# Values estimated by a neural network

ML-r2SCAN+rVV10 predicts that Ba4Sn2Pb3S9 (P21/m) has an effective mass of electrons of 0.48 m0.
ML-r2SCAN+U and HSE06 gives ScMg2O4 (Fdd2) an ion-clamped dielectric constant of 3.50.